Learned estimates of DFT results for real and hypothetical materials (not calculations):

When the PdSn₄/InAlP₂(001) contact is calculated with ML-r2SCAN, the interface energy per unit area is 0.60 J m-2. When the LaRu₂/AlN(000-1) contact is calculated with ML-r2SCAN, the interface energy per unit area is 1.28 J m-2. When the LaPt₂/N-terminated diamond(111) contact is calculated with ML-r2SCAN, the interface energy per unit area is 4.23 J m-2. We ran ML-r2SCAN on the LaRh₃/CdZnTe₂(110) contact and found that its interface energy per unit area is -0.31 J m-2.